ML estimates (not simulated directly)

ML-DFT (r2SCAN) run on HgSnSe (P2_1/m), (001) facet finished: vacuum work function = 4.07 eV
ML-DFT (PBEsol) run on Al5Si4 (Pnma), (100) facet finished: vacuum work function = 4.45 eV
ML-r2SCAN+rVV10 run on amorphous In6Ge7Te87 (remark: a learned potential made the glass) finished: ρ = 5.68 g/cm^3
ML-r2SCAN with hybrid band edges run on 4H-SiC channel with an amorphous Ta0.9Zr0.1O2.45 dielectric (remark: a learned potential made the glass; this method failed a lab check) finished: electron injection barrier = 0.34 eV